Values estimated by a neural network for known or invented materials (not calculations)

formula	symmetry	case	method	remark	transition level above valence band (0/-1) [eV]
InAlAs2	R3m	Mo-for-In substitution (Mo_In)	ML-HSE06	further charges may be stable	1.2
In2MoO6	P4_2/mnm	Mg-for-In substitution (Mg_In)	ML-r2SCAN with HSE06 band edges	further charges may be stable	0.7